| crystal | space group | functional | formation energy [eV per atom] |
|---|---|---|---|
| LiIn8Bi2 | P-1 | ML-r²SCAN | 0.0 |